# A fitted model's guesses for possibly hypothetical materials

Formula; Symmetry; Case; Functional; Remark; Result
Ca2TiN; Pnma, No. 62; -; ML-r²SCAN+rVV10; -; plasma frequency 1.86 eV
amorphous Al2Ge2O7 gate dielectric on Ge; -; -; ML-r²SCAN with hybrid band edges; "a learned potential made the glass; this method failed a lab check"; electron barrier 1.85 eV
amorphous ZrO2 with a crystalline Nb3Ru overlayer; -; -; ML-r2SCAN; "a learned potential made the glass; this method failed a lab check"; effective work function 3.80 eV
AgMg2GaTe4; I-42m, No. 121; Si-for-Te substitution (SiTe); an ML model of the study of a defect (r²SCAN+rVV10, against HSE06's band edges, with one trapped carrier's self-interaction removed); further charges may be stable; defect's formation energy in mid-gap, under the growth that favours it 3.04 eV
ordered Mg0.25Hg0.25Cd0.5S; I-42m, No. 121; (213) facet; ML-r2SCAN; -; ionization potential 6.24 eV
V3Fe3Sn2; R-3m; -; ML-r2SCAN; -; shear modulus 62 GPa
Pd2CuGe; P21/m, No. 11; -; ML-r2SCAN; -; plasma frequency 5.66 eV
Mn4ZnIr4; I4/mmm, No. 139; -; ML-r2SCAN; -; formation energy -0.32 eV per atom
AgGa2AsSe2; I-4m2, No. 119; Cr-for-Ga substitution (CrGa); ML-r²SCAN+rVV10 with HSE06 band edges; further charges may be stable; transition level above valence band (+1/0) 0.18 eV
Cs2MgTiS4; C2/m, No. 12; -; ML-r²SCAN+U, with HSE06's ε∞; -; static dielectric constant 7.5
HfSc16NbSiRh9; P-3m1, No. 164; -; ML-r2SCAN; -; predicted band gap 0.00 eV
SrRhTiC; P-1; -; ML-r2SCAN; -; bulk modulus 84 GPa